Machine-learning estimates, not calculations

At the ML-HSE06 level, the O_F-V_Ca complex in CaF2 (space group Fm-3m) shows a binding energy with the Fermi level at mid-gap of -0.22 eV.
At the ML-estimated HSE06 level, substitutional Mn on the Y sublattice paired with a W atom occupying an Y site in cubic Y2O3 (space group Ia-3) (remark: shallow levels aren't counted) shows a +3/+2 charge-state transition energy above the VBM of 1.78 eV.
At the ML-HSE06 level, substitutional Ga on the O sublattice beside an As atom occupying a Si site in α-quartz SiO2 (remark: shallow levels aren't counted) shows a ε(+2/+1) measured down from the conduction band edge of 5.58 eV.
At the ML-estimated r2SCAN level, Re interstitial [+2] in Y3Al5O12 (space group Ia-3d) (garnet) shows a migration barrier of 1.39 eV.
At the ML-HSE06 level, Fe on Hf's site next to N on O's site in monoclinic HfO2 (space group P21/c) (remark: shallow levels aren't counted) shows a -1/-2 thermodynamic level (from VBM) of 2.31 eV.
At the ML-HSE06 level, the Mn_Hf-Sc_Zr pair in Hf0.5Zr0.5O2 in hafnia's polar orthorhombic form, with Hf and Zr in alternate (001) planes shows a binding energy (positive if they attract) (between neutral defects) of 0.57 eV.
According to estimated HSE06, the Ca_La-Co_i complex in rhombohedral LaAlO3 has a binding energy (attraction positive) for Ca_La(-1) + Co_i(-1) → Ca_La–Co_i(-2) of 0.15 eV.
According to ML-HSE, vanadium diffusing interstitially in SnO<sub>2</sub> (space group P4<sub>2</sub>/mnm, no. 136) (rutile, net charge +5) has a migration barrier of 0.62 eV.
At the surrogate r2SCAN level, Re migration by the interstitial mechanism in ZrO2 (space group P42/nmc) (tetragonal, charge 0) shows a long-range migration barrier of 1.84 eV.
At the ML-estimated r2SCAN level, In on the Si site paired with a Si vacancy in the -1 charge state in SiC (3C) shows an activation energy for migration of 4.63 eV.
According to surrogate HSE06, the nearest-neighbour pair of the La_Cu substitutional defect and substitutional Ga on the Cu site in Cu2O (space group Pn-3m) (remark: shallow levels aren't counted) has a +1/0 ionization level above the VBM of 1.55 eV.
At the estimated HSE06 level, the La_Al-N_i complex in 2H-AlN shows a binding energy (positive if they attract) (Fermi level at the conduction band's bottom) of 0.8 eV.
According to ML-HSE06, Se on the Si sublattice in the first coordination shell of Ga substituting for Si in silicon has a neutral binding energy of 1.89 eV.
At the ML-predicted HSE06 level, the P-on-Ge substitution directly beside a single Au atom replacing Si in zinc-blende SiGe (space group F-43m) (an ordered alloy) shows a binding energy (attraction positive) for Au_Si(-2) + P_Ge(+1) → Au_Si–P_Ge(-1) of 1.14 eV.
According to ML-HSE06, substitutional Ag on the Al site paired with Be at an interstitial site at nearest-neighbour distance in alpha-Al2O3 (space group R-3c) has a binding energy of the neutral pair of 10.8 eV.
According to ML-HSE06, the P_Si substitutional defect with a single C atom replacing O as its nearest neighbour in hafnon, HfSiO4 has a binding energy (positive if they attract) (C_O(-2) + P_Si(-3) → C_O–P_Si(-5)) of -1.04 eV.
According to ML-predicted HSE06, Ca on B's site next to interstitial vanadium (V, which isn't a vacancy) in BN (space group F-43m) (remark: shallow levels aren't counted) has a (0/+) CTL above the VBM of 3.82 eV.
At the surrogate HSE06 level, Al on Ge's site next to Sr on Ge's site in diamond-cubic Ge (space group Fd-3m) shows a binding energy of the -1 complex of 0.61 eV.
According to surrogate HSE06, Se migration by the vacancy mechanism in Si2N2O (space group Cmc21) (orthorhombic, on N's site, paired with a vacancy of N, charge +2) has an activation energy for migration of 4.62 eV.
At the estimated HSE06 level, Mn occupying one Ga site in the first coordination shell of the Ga vacancy in cubic GaP shows a binding energy when E_F lies at mid-gap of -0.16 eV.
According to ML-estimated r2SCAN, Mo migration by the interstitial mechanism in In2O3 (space group Ia-3) (bixbyite, charge +1) has a migration energy of 1.59 eV.
At the ML-estimated HSE06 level, a complex of the As vacancy and a single Mo atom replacing Ga at nearest-neighbour separation in zinc-blende GaAs shows a binding energy (attraction positive) for Mo_Ga(-1) + v_As(-1) → Mo_Ga–v_As(-2) of 1.24 eV.
According to surrogate HSE06, B at an Al site paired with W at an Al site in zinc-blende AlAs has a reaction energy gain for B_Al(0) + W_Al(+1) → B_Al–W_Al(+1) of 0.14 eV.
At the surrogate HSE06 level, C on O's site next to C on Zn's site in B4 ZnO shows a binding energy (positive if they attract) (between neutral defects) of 3.36 eV.